Estimates, from a fitted model

For each compound: ML-estimated band gap [eV]; ML-estimated characteristic Debye temperature [kelvin]
Nd2InFeO6 2.2 434
SnP0.8Sb0.2HO4 3.7 294
NaEuH3F2P2O7 4.0 377
K3SrB5O10 4.8 368
Cu0.92OS0.08 [Fm-3m] 1.8 322
magnesium hexafluorotitanate 6.0 481
Ba2CeIrO6 1.0 323
CaCl0.02I1.98 [Pnnm] 6.1 141
Cu2ZnSn0.65Ge0.35S4 1.7 320
GdCl2.85F0.15 5.7 227
Ba2Se5Bi0.42As1.58 1.3 189
BaH4N2 3.7 270
tetragonal LaOBr0.04I0.96 [P4/nmm] 4.8 199
CsYSe2 3.2 218
P2Si2O9 8.5 624
CsTi0.7W1.3O6 3.3 324
DyPS2O8 6.4 340
MgIn2SiAs4 1.3 276
Mg2C 1.6 795
tetragonal Cu1.17Ag0.83ZnSnS4 [I-4] 1.5 273
monoclinic Cs0.97Rb0.03K2BiCl6 [C2/c] 3.3 157
BaZnSe1.6S0.4 2.7 234
K2MnCdS4 1.8 213
BaZnOs2O7 0.63 333
Ni0.4Hg0.6O 1.8 204
CoHLi0.95Na0.05O5Se 3.5 399
Pb0.9Sr0.1Te 0.44 169
SrZn0.98Mn0.02O2 3.6 393
TbSeI 2.8 158
Br9Cd1.2K3Ti0.8 2.3 144
SrHClO4 7.1 313
Zn3Cu2Sb4S2O17 2.7 315